Values estimated by a neural network for materials that may not exist.

ML-DFT (r2SCAN) run on BeY on an a-HfO2 substrate, interfacial oxygen 7 nm⁻² (remark: a learned potential made the glass; this method failed a lab check) finished: effective work function = 3.33 eV
ML-DFT (r2SCAN) run on Pb3Ba on an a-ZrO2 substrate, interfacial oxygen 7 nm⁻² (remark: a learned potential made the glass; this method failed a lab check) finished: effective work function = 4.36 eV
ML-DFT (r2SCAN) run on Ta3Lu on amorphous HfO2 (remark: a learned potential made the glass; this method failed a lab check) finished: effective work function = 3.42 eV
ML-DFT (r2SCAN) run on crystalline Fe3Ta on an a-ZrO2 substrate, interfacial oxygen 7 nm⁻² (remark: a learned potential made the glass; this method failed a lab check) finished: effective work function = 4.28 eV
ML-DFT (r2SCAN) run on Be3Ir on amorphous ZrO2 with 4.5 O/nm² between them (remark: a learned potential made the glass; this method failed a lab check) finished: effective work function = 3.73 eV
ML-DFT (r2SCAN) run on Ni3Cu on amorphous Al2O3 (remark: a learned potential made the glass; this method failed a lab check) finished: effective work function = 4.37 eV
ML-DFT (r2SCAN) run on LaTa on amorphous HfO2 with 4.5 O/nm² between them (remark: a learned potential made the glass; this method failed a lab check) finished: effective work function = 3.30 eV
ML-DFT (r2SCAN) run on largely disordered Sc3Ir on an a-ZrO2 substrate, interfacial oxygen 7 nm⁻² (remark: a learned potential made the glass; this method failed a lab check) finished: effective work function = 3.47 eV